Estimates from a network trained on simulations.

ML-r2SCAN+U predicts that hexagonal Ru3Mg2O8 in P6_3mc has a Poisson's coefficient ν of 0.324.
ML-DFT (r2SCAN) gives rhombohedral SnNi4Y3 in R-3m an electronic DOS at the Fermi energy of 0.692 per eV per atom.
ML-r2SCAN+rVV10 predicts that SiS2(110) (Ibam)/CrSi2(10-10) (P6_222) has a shortest nearest-neighbor distance across the interface of 2.37 Å.
ML-r2SCAN+U and HSE06 predicts that monoclinic VBaF5 in C2/c has a combined IR intensity of all vibrational modes of 2274 km/mol.
ML-r2SCAN+rVV10 with HSE06 band edges gives the oxygen self-interstitial (O_i) in triclinic S2O3F2 in P-1 (growth conditions giving the lowest defect formation energy) (remark: further charges may be stable) a ΔE_f(q = +2) with the Fermi energy at the VBM of 1.17 eV.
ML-DFT (r2SCAN) predicts that tetragonal Rh2Ag2La in P4/mbm has a v_m of 2.09 km s⁻¹.
ML-DFT (r2SCAN) predicts that tetragonal IrPtCaGe2 in I-4m2 has a reflectance R(λ_dip) of 38.3 %.
ML-DFT (r2SCAN) gives tetragonal Ir2EuSi2 in P4/nmm a root mean square (RMS) electron velocity on the Fermi surface of 3.17 ×10⁵ m/s.